ML-r²SCAN gives La₂VGe [Fm3̄m] a reflectivity at the dip wavelength of 47.4 %.

ML-r²SCAN+U+rVV10 predicts that Zn2MnSnO6 [Pc] has a predicted Eg (direct) of 1.83 eV.

ML-r²SCAN gives Mg4Zn [I4/m] a bulk modulus (K) of 45 GPa.

ML-r²SCAN predicts that Sb₅Y₁₁O₂₄ [P1] has a max. thickness-shear k² of 4.8 %.